Approximate values from a learned model for known or invented materials:

We ran ML-r2SCAN with HSE06 band edges on Ni replacing Zr (NiZr) in triclinic Th3ZrO8 (No. 1) (remark: further charges may be stable) and found that its (1-/0) acceptor level above the valence band is 1.5 eV.